Ca and Ga on each other's sites in CaLa3Ga4B12 (P21/m) (charge: 0) was studied in ML-r2SCAN, where its total energy change on exchanging the positions of two nearby atoms equals 2.42 eV.